{"formula": "Ba8Zn8GaTe", "sg": "Amm2", "xc": "ML-r2SCAN meta-GGA", "reflectivity (633 nm) [%]": 51}